Formula	Symmetry	Theory	Interband part of Im ε(ω) at a photon energy of 0.5 eV
La12Tl3VTe17	R-3m	ML-r²SCAN+rVV10	5.2
ZrFe2Co3Sn2B2	P-3m1	ML-DFT-r2SCAN	51